Estimates, from a fitted model

# ML-estimated bulk modulus B [GPa]; ML-estimated Young's modulus [GPa]; ML-estimated thermal conductivity [W/(m K)]; ML-estimated highest phonon frequency [meV]; ML-estimated volume per atom [Å³]
K2NaVO4 is 38 42.7 1.5 108 16.27
GeTi2Se4 (space group R-3m) is 60 86 1.1 39.0 21.0
CrSCl is 20 48.7 6.5 48.7 20.0
Nd2Al3W4C3 is 180 237 17 84.0 15.43
ZnAsS is 46 75 4.0 43.8 20.8
Sr2GeS4 is 39 47.8 1.3 52.0 25.3
HoFe6Ge6 is 150 212 4.5 40.7 13.98
K3BaH5 is 17 29.2 2.5 106 21.5
Cs2AsO4 is 26 30.4 1.1 113 21.3
Na5Tb4Ge4O16F is 100 104 2.0 103 13.64
Sm2TeI4 is 24 31.6 0.57 19.5 38.0
Li5Te2HCS8 is 20 25.0 1.1 166 20.3
Ho3GaN is 100 168 19 47.9 20.6
LuTaZn2 is 110 142 28 24.7 18.15
ZrV2S7 is 33 48.8 2.4 59.1 20.2
LaAl2Rh2 is 110 101 22 43.4 18.70